Estimates, from a fitted model

For each compound: ML-estimated total thermal conductivity [W/m·K]; ML-estimated volume per atom [Å³]; ML-estimated bulk modulus [GPa]; ML-estimated heat of formation [eV/atom]
Ba2AlGdTe5 is 0.65, 35.0, 31.6, -1.53
Al₄CuMnRb₂S₉ is 1.16, 24.0, 33.7, -1.35
Cd₄Li₄Sn₃ is 26.9, 20.5, 39.4, -0.27
CeGeAs2 is 3.93, 23.4, 74, -0.85
RhSi₂ is 42.1, 14.69, 183, -0.50
GaSb₀.₈Bi₀.₂ is 6.5, 29.0, 57, -0.16
Li2YbSb2 is 1.88, 23.7, 39.2, -0.82
Br₅CsMg₂ is 0.62, 32.5, 15.1, -1.89
CH3OTl is 1.15, 12.51, 16.5, -0.35
FeSSn is 3.96, 17.11, 84, -0.38
B₃Ca₄DyO₁₆Se₂ is 1.87, 12.29, 93, -2.64
BiSiZr is 22.1, 21.4, 95, -0.64
Ca₀.₈Sr₀.₂Co₁.₉₃As₂ is 14.0, 17.07, 64, -0.63
NaO₄PrSi is 1.86, 12.92, 98, -3.28
Ag₂I₃K is 0.187, 36.0, 13.1, -0.76
Br₈Ce₅ is 1.19, 32.4, 25.3, -1.97
Mg₂NiO₃ is 15.2, 9.26, 167, -2.48
CuCl₀.₆I₀.₄ is 0.69, 23.2, 39.7, -0.55
MnSnAs2 is 8.4, 22.5, 51, -0.19
Al₉As₄Cu₃Se₁₆ is 1.80, 23.4, 55, -0.76
NdP2Os2 is 12.4, 16.57, 133, -0.84
B₅Cl₂H₂S₃ is 3.63, 17.01, 12.9, -0.41
ZrAsNi is 8.3, 15.24, 150, -0.98
Ce₂O₇Zr₂ is 2.53, 13.85, 167, -3.85
Cl₆Rb₄Sn is 0.462, 33.4, 13.6, -1.91
CuCo₀.₂Sn₁.₈S₄ is 1.28, 20.7, 63, -0.50
S₃Sr is 1.80, 22.6, 41.6, -1.27